# Machine-learning estimates for materials that may not exist (not simulated directly)

[ML-r²SCAN] orthorhombic CaAl3In2As7(011) surface [C222]: surface energy = 0.6 J/m2
[ML-r²SCAN] hexagonal LiUTaNbNi2S2(0001) surface [P63mc]: surface energy = 1.2 J/m2